Estimates, from a fitted model

For each compound: ML-estimated indentation hardness [GPa]; ML-estimated formation enthalpy [eV/atom]; ML-estimated modulus of elasticity [GPa]
Sr0.9Eu0.1B6: 28 -0.48 249
NdBaCuS3 [Pnma]: 2.8 -1.93 77
Mn2.66Pd5Mo0.1B1.9: 5.5 -0.39 142
B2FeNi3: 10 -0.29 270
La5NbO21Tb2Ti4: 7.0 -3.61 182
BaErMn2Si4: 6.8 -0.53 136
PdScSm: 3.0 -0.67 56
Bi2NiS4: 1.5 -0.38 55
AlCoNiPt: 3.6 -0.50 211
CoCr: 4.0 0.03 277
Ti2RuC: 7.6 -0.67 250
Nb0.62Cr0.38B2: 24 -0.62 517
Nb2P0.6As0.4C: 6.7 -0.81 341
V0.1Ni0.9: 2.7 -0.09 237
cubic CoCrFeRu [Fm-3m]: 2.5 -0.01 253
AlMoSi: 9 -0.44 301
NbP0.0098N0.9702: 18 -1.13 393
LiV2: 2.2 0.13 84
Ta2Y: 3.6 0.01 93
NSnTa2: 4.8 -0.62 192
Ta1.14Mn1.86: 9 -0.16 250
In2Sb2Tm5: 3.5 -0.84 101
Zn2AgGaTe4: 1.7 -0.44 55
Na3BiO3 [P-1]: 2.3 -1.55 55
VP2O5: 5.7 -2.32 69
SrTbTlS3: 1.9 -1.91 67
Ge2Mn2Tm: 4.2 -0.52 135
Ag4HfRh: 3.4 -0.19 140
BCd3Gd: 2.8 -0.27 87
Ti0.67Zr0.33Si: 15 -0.87 258
Ag2GeSe4Sr: 1.5 -0.77 39.7
BiH3: 1.1 0.28 18.6